Read every value below as a machine-learned estimate of what the stated method would give, not as a calculation or measurement. Some random noise has been added.

Within the surrogate r2SCAN meta-GGA approximation, the best-site segregation energy for As occupying one Ge site at the Ge (100) face beneath a layer of ZrGe2 (remark: an idealized interface) takes the value about -1.5 eV.
Applied to an interface holding an amount of N equivalent to 0.83 ML between Ag (111) and WSi2 (001) (remark: this method has passed no lab check, and failed one on pairs that react), surrogate r²SCAN+rVV10 gives the relaxed separation work (lower of the values for leaving the impurity on the film or on the substrate) as about 1.2 J m⁻².
The surrogate r2SCAN meta-GGA functional places the best-site segregation energy for one B atom in place of a host Si atom at the interface of Si (100) with an overlayer of Gd (remark: an idealized interface) at about -1.3 eV.
The entry for CuAu (101) deposited over P at 0.61 monolayer coverage on TaSi2 (11-21) (remark: not checked against measurements) records the surrogate r2SCAN meta-GGA work of separation (relaxed separated slabs minus the joined interface, per unit area, with the impurity on its preferred side) as about 0.8 J m⁻².
In surrogate r²SCAN+rVV10, the work of separation (relaxed, with the impurity staying on whichever surface gives the lower energy) associated with Na (110) in contact with B-terminated MoB2 (0001) across an interface containing 9.9 atoms/nm² of B (remark: this method has passed no lab check, and failed one on pairs that react) is 1.8 J m⁻².
In this work, the E<sub>bind</sub> (energy cost of separating the pair) for neutral pair from neutral constituents for Mo on Hf's site next to interstitial Co in HfSiO4 (I41/amd) at the surrogate HSE06 hybrid DFT level is 5.3 eV.
